Rough figures, taken from calculations and perturbed at random

| compound | symmetry | system | method | remark | result |
|---|---|---|---|---|---|
| zinc-blende gallium arsenide | - | Cu incorporated on the Ga sublattice neighboring an As vacancy | approximate HSE06 | v_As can rearrange into a lower defect | binding energy (positive if they attract) (between neutral defects) 1.58 eV |
| α-quartz silica | P3221 | Mg incorporated on the Si sublattice neighboring a Li interstitial | approximate HSE06 | the host may rearrange around Mg_Si(0) | binding energy (positive if they attract) (between neutral defects) 6.67 eV |
| diamond cubic Si | Fd-3m | Al on Si's site next to interstitial H | approximate HSE06 | - | binding energy (positive if they attract) (Al_Si(-1) + H_i(+1) → Al_Si–H_i(0)) 1.15 eV |
| baddeleyite-type hafnium oxide | - | F incorporated on the O sublattice neighboring N incorporated on the O sublattice | approximate HSE06 | - | binding energy (positive if they attract) (between neutral defects) 4.42 eV |